Surrogate-model predictions

4H-silicon carbide (space group #186), C–F complex (C_i–F_C) by ML-hybrid DFT (HSE06) → association energy (isolated defects minus complex) for F_C[+] + C_i[0] ⇌ (F_C-C_i)[+] 4.32 eV